Properties predicted by machine learning for possibly hypothetical materials.

ML-r²SCAN with HSE06 band edges run on IrAsSe in P2_13, no. 198, substitutional F on the Se site (remark: further charges may be stable) finished: (+/0) defect level above the top of the valence band = 1.55 eV
ML-hybrid DFT (HSE06) run on Ba4Sb6O19 in I23, no. 197, substitutional N on the O site (remark: further charges may be stable) finished: (+/0) defect level above the top of the valence band = 0.57 eV
ML-hybrid DFT (HSE06) run on Y2Ge2O7 in Fd-3m, no. 227, substitutional La on the Y site (remark: further charges may be stable) finished: (+/0) defect level above the top of the valence band = 0.48 eV
ML-hybrid DFT (HSE06) run on PbCd6O8 in Fm-3m, no. 225, O self-interstitial (remark: further charges may be stable) finished: (+/0) defect level above the top of the valence band = 0.80 eV
ML-r²SCAN with HSE06 band edges run on SrGaSbO6 in P-31c, no. 163, O vacancy defect (remark: further charges may be stable) finished: (+/0) defect level above the top of the valence band = 1.65 eV
ML-hybrid DFT (HSE06) run on ordered Ga0.75Al0.25N in Pm, no. 6, substitutional Si on the Ga site (remark: further charges may be stable) finished: (+/0) defect level above the top of the valence band = 3.72 eV
ML-r²SCAN with HSE06 band edges run on Mn4Ga2Se7 in P2_1/c, no. 14, Ga vacancy defect (remark: further charges may be stable) finished: (+/0) defect level above the top of the valence band = 0.29 eV
ML-r²SCAN with HSE06 band edges run on CuCrAs2Se6 in C2, Sm on Cr's site (remark: further charges may be stable; 4f levels left out) finished: (+/0) defect level above the top of the valence band = 0.17 eV